ML estimates for known or invented materials (not calculations).

| Formula | Theory | Remark | Result |
|---|---|---|---|
| Cu₂CdSiSe₄ (010) deposited on ε-GaSe (0001) | ML-r2SCAN+rVV10 | this method failed a lab check | ideal work of separation (W_sep) 0.25 J/m^2 |
| In0.25Ga0.75Sb/Al0.5625Ga0.4375As0.3125Sb0.6875 on In0.75Al0.25As(001) | ML-HSE06 + spin-orbit coupling | this method failed a lab check | band offset VBM(In₀.₂₅Ga₀.₇₅Sb) − VBM(Al₀.₅₆₂₅Ga₀.₄₃₇₅As₀.₃₁₂₅Sb₀.₆₈₇₅) 0.59 eV |